Estimated by a model fitted to DFT

| Crystal | Functional | Remark | Result |
|---|---|---|---|
| BAs(110)/Ag3PO4(110) | estimated r2SCAN+rVV10 | - | work of separation per unit area 1.34 J/m^2 |
| Pm-3m HfRu(111) on P63mc CdSe(11-20) | estimated r2SCAN+rVV10 | this method failed a lab check: work of separation | work of separation per unit area 2.14 J/m^2 |
| Cu(100)/CaAg(111) | estimated r2SCAN+rVV10 | - | work of separation per unit area 2.17 J/m^2 |
| Nb(110)/ThGe(100) | estimated r2SCAN+rVV10 | - | work of separation per unit area 2.99 J/m^2 |
| Pm-3m NdCd(110) on F-43m ScPdSb(110) | estimated r2SCAN+rVV10 | this method failed a lab check: work of separation | work of separation per unit area 1.98 J/m^2 |
| CoGa(110)/LaLuO3(100) | estimated r2SCAN+rVV10 | this method failed a lab check: work of separation | work of separation per unit area 1.41 J/m^2 |
| LaOCl(001)/Ca4As2O(001) | estimated r2SCAN+rVV10 | - | work of separation per unit area 0.27 J/m^2 |
| W2B(101)/SrPd2(100) | estimated r2SCAN+rVV10 | - | work of separation per unit area 3.19 J/m^2 |
| Ni3Sn4(001)/CrGeTe3(0001) | estimated r2SCAN+rVV10 | this method failed a lab check: work of separation | work of separation per unit area 0.61 J/m^2 |
| Ti(0001) on Li3PO4(010) (lithiophosphate structure) | estimated r2SCAN+rVV10 | this method failed a lab check: a work of adhesion's change between two substrates | interface separation energy 0.97 J/m^2 |
| TiO(201)/LaGa2(10-12) | estimated r2SCAN+rVV10 | - | work of separation per unit area 2.35 J/m^2 |
| K(110)/LaScO3(001) (orthorhombic perovskite type) stack | estimated r2SCAN+rVV10 | this method failed a lab check: a work of adhesion's change between two substrates | interface separation energy 0.46 J/m^2 |
| K3OI(100)/hexagonal GaN(11-20) | estimated r2SCAN+rVV10 | - | work of separation per unit area 1.71 J/m^2 |
| Pm-3m NbIr3(111) on R-3c Al2O3(0001) | estimated r2SCAN+rVV10 | this method failed a lab check: work of separation | work of separation per unit area 2.09 J/m^2 |
| LaMg3(100)/Bi(01-12) | estimated r2SCAN+rVV10 | - | work of separation per unit area 1.69 J/m^2 |
| Ba3SnO(100)/Fe(100) | estimated r2SCAN+rVV10 | - | work of separation per unit area 1.68 J/m^2 |
| AlB2(0001)/GaAs(111)A | estimated r2SCAN+rVV10 | this method failed a lab check: work of separation | work of separation per unit area 1.56 J/m^2 |
| I4/m Ba2CaWO6(110) on Pa-3 PtAs2(100) | estimated r2SCAN+rVV10 | - | work of separation per unit area 1.27 J/m^2 |
| ZrRh3(100)/Cu(110) | estimated r2SCAN+rVV10 | - | work of separation per unit area 3.58 J/m^2 |
| MnSb(10-10)/ScAl3(111) | estimated r2SCAN+rVV10 | - | work of separation per unit area 1.61 J/m^2 |
| CuZn(110)/TiO2(110) (brookite structure) stack | estimated r2SCAN+rVV10 | this method failed a lab check: a work of adhesion's change between two substrates | interface separation energy 0.59 J/m^2 |
| Co2FeAl(111)/Pb(100) | estimated r2SCAN+rVV10 | - | work of separation per unit area 2.4 J/m^2 |
| Sr3Ti2O7(001)/CdZnTe2(001) [zincblende (100)] | estimated r2SCAN+rVV10 | - | work of separation per unit area 0.62 J/m^2 |
| SrHg(111)/AlB2(0001) | estimated r2SCAN+rVV10 | - | work of separation per unit area 1.96 J/m^2 |